Estimates from a network trained on simulations for possibly hypothetical materials

[ML-r²SCAN] C14 ScOs2, (0001) surface plane: direction-averaged surface stress (tensile positive) = 1.70 N/m
[ML-r²SCAN] RbTa2OSi2 (P4/mmm), (113) surface plane: direction-averaged surface stress (tensile positive) = 0.74 N/m